Values estimated by a neural network for known or invented materials

| Crystal | Functional | Remark | Estimated E_g (Tauc) [eV] |
|---|---|---|---|
| amorphous Zr-Te-B-O-N (cation ratio Zr:Te:B = 57:29:14, N/(N+O) = 0.58) | ML-r²SCAN with HSE06's shift | a learned potential made the glass; this method failed a lab check | 2.64 |
| amorphous TaAlWOx (Ta:Al:W = 84:13:3) | ML-r²SCAN with HSE06's shift | a learned potential made the glass; this method failed a lab check | 4.60 |